| formula | space group | system | theory | remark | result |
|---|---|---|---|---|---|
| NbZn$_3$ in contact with GaP (100) | - | - | ML-r2SCAN | - | specific interfacial energy 0.91 J/m2 |
| amorphous Al48In46Ga6 oxide | - | - | ML-r²SCAN+rVV10 | a learned potential made the glass | Young's modulus E 123 GPa |
| CuCrAs$_2$S$_6$ | P-31c, #163 | - | ML-r²SCAN+rVV10 | - | E$_f$ -0.33 eV atom⁻¹ |
| (110) Mo$_4$BH$_2$ surface | Pbam, #55 | - | ML-r2SCAN | - | WF 4.22 eV |
| Sr$_4$Lu$_3$B$_3$P$_2$O$_{18}$ | P1, #1 | - | ML-r2SCAN | - | m$_h$ 12.9 m_0 |
| Si$_{0.4375}$Ge$_{0.5625}$–Si$_{0.59375}$Ge$_{0.40625}$ heterointerface, (110) orientation, at the in-plane lattice constant of GaAs | - | - | ML-HSE06+SOC | this method failed a lab check | E$_v$(first layer) - E$_v$(second layer) 0.09 eV |
| amorphous SiO2/HfO2 with an oxide layer of 50% Gd and 50% Ti | - | - | ML-r2SCAN | a learned potential made the glass; this method failed a lab check; the HfO2 is largely crystalline | threshold voltage shift -0.221 V |
| amorphous Hf41Mo21Mg20Y18 oxynitride with 50% N | - | - | ML-r2SCAN | a learned potential made the glass | static relative permittivity ε$_r$ 22.0 |
| Ca-Mn-Ag compound Ca$_6$MnAg | R-3m, #166 | - | ML-r2SCAN | - | predicted bandgap 0.00 eV |
| hexagonal MoN (10-10) grown on orthorhombic NiSb$_2$ (010) | - | - | ML-r²SCAN+rVV10 | this method failed a lab check | work per unit area to separate the interface into two free surfaces 1.65 J/m2 |
| Sr-Pt-Al compound SrPt$_2$Al$_2$ | P4/nmm, #129 | (110) face | ML-r2SCAN | - | WF 3.55 eV |
| Fm-3m CaF2(110) on R-3m RbSmS2(0001), fit 2 | - | - | ML-r²SCAN+rVV10 | this method failed a lab check | work per unit area to separate the interface into two free surfaces 0.31 J/m2 |
| (010) SiGe$_2$S$_6$ surface | P-1, #2 | from the bulk band edges | ML-r²SCAN+rVV10 | - | E$_{vac}$ − E$_{VBM}$ 6.51 eV |
| Li2TiAs2 | P-3m1 | (01-12) surface | ML-r²SCAN+rVV10 | - | surface energy γ 0.65 J/m2 |
| NaRa(NO$_3$)F$_2$ | Pnma, #62 | - | ML-HSE06 | - | predicted bandgap 5.54 eV |
| cadmium zirconium sulfide (Cd$_3$Zr$_2$S$_7$) | P4$_2$/mnm, #136 | - | ML-r²SCAN+rVV10 | - | electron effective mass 0.62 m_0 |